At the ML-r2SCAN+rVV10 with HSE06 band edges level, monolayer Bi2Te3 contacted by Bi(01-12) (remark: this method failed a lab check) shows a barrier height ΦBn of -0.65 eV.
According to ML-r2SCAN+rVV10 with HSE06 band edges, monolayer WSi2N4 on PdTe2 (remark: this method failed a lab check) has a barrier height ΦBn of 1.73 eV.
According to ML-r2SCAN+rVV10 with HSE06 band edges, monolayer BiOI contacted by Ta(111) (remark: this method failed a lab check) has a barrier height ΦBn of -0.69 eV.
According to ML-r2SCAN+rVV10 with HSE06 band edges, monolayer h-BN contacted by Cd(10-10) (remark: this method failed a lab check) has a barrier height ΦBn of 2.71 eV.
According to ML-r2SCAN+rVV10 with HSE06 band edges, monolayer BiOI contacted by CuZn(110) (remark: this method failed a lab check) has a barrier height ΦBn of -0.32 eV.
At the ML-r2SCAN+rVV10 with HSE06 band edges level, monolayer MoSSe (S side down) contacted by MoSi2(110) (remark: this method failed a lab check) shows a barrier height ΦBn of 0.38 eV.
At the ML-r2SCAN+rVV10 with HSE06 band edges level, monolayer HfS2 contacted by Rh(100) (remark: this method failed a lab check) shows a barrier height ΦBn of 0.60 eV.
According to ML-r2SCAN+rVV10 with HSE06 band edges, monolayer BiOBr contacted by Rh(110) (remark: this method failed a lab check) has a barrier height ΦBn of -0.42 eV.
According to ML-r2SCAN+rVV10 with HSE06 band edges, monolayer MoS2 contacted by PdTe2 (remark: this method failed a lab check) has a barrier height ΦBn of 0.65 eV.
At the ML-r2SCAN+rVV10 with HSE06 band edges level, monolayer SnS2 contacted by Pt(111) (remark: this method failed a lab check) shows a barrier height ΦBn of 0.33 eV.
At the ML-r2SCAN+rVV10 with HSE06 band edges level, monolayer BiOBr contacted by TiC(100) (remark: this method failed a lab check) shows a barrier height ΦBn of -0.20 eV.
At the ML-r2SCAN+rVV10 with HSE06 band edges level, monolayer SnSe contacted by TiS2 (remark: this method failed a lab check) shows a barrier height ΦBn of 1.56 eV.